Machine-learning estimates, not calculations

- Ta2C(10-10)/SrGa4O7(110) stack: estimated r²SCAN+rVV10 (remark: this method failed a lab check: work of separation) work of separation 2.55 J/m2
- P63/mmc Zn(0001) on P63/mmc Pm(0001): estimated r²SCAN+rVV10 work of separation 2.23 J/m2
- Al(111)/ZrTe3(001) stack: estimated r²SCAN+rVV10 work of separation 0.73 J/m2
- P4132 Ta3Al2C(110) on Fm-3m PbS(110): estimated r²SCAN+rVV10 (remark: this method failed a lab check: work of separation) work of separation 2.03 J/m2
- W2C(010)/Cu2ZnSiTe4(110) stack: estimated r²SCAN+rVV10 (remark: this method failed a lab check: work of separation) work of separation 1.89 J/m2
- P63/mcm Y5Si3(0001) on P6222 NbSi2(0001): estimated r²SCAN+rVV10 work of separation 2.75 J/m2
- LuPd(110)/PdAs2(100) stack: estimated r²SCAN+rVV10 work of separation 2.51 J/m2
- Ti2O(01-11)/Co2MnGe(100) stack: estimated r²SCAN+rVV10 work of separation 3.97 J/m2
- Fd-3m HfMo2(111) on F-43m ScPtSb(110): estimated r²SCAN+rVV10 (remark: this method failed a lab check: work of separation) work of separation 3.11 J/m2
- interface between Ni(001) and NaTaO3(001) (orthorhombic perovskite type): estimated r²SCAN+rVV10 (remark: this method failed a lab check: a work of adhesion's change between two substrates) work of separation 1.37 J/m2
- Zr(10-10)/ScB12(100) stack: estimated r²SCAN+rVV10 work of separation 5.25 J/m2
- Fd-3m Gd2Ti2O7(110) on Fm-3m Rb2PbCl6(110): estimated r²SCAN+rVV10 work of separation 0.87 J/m2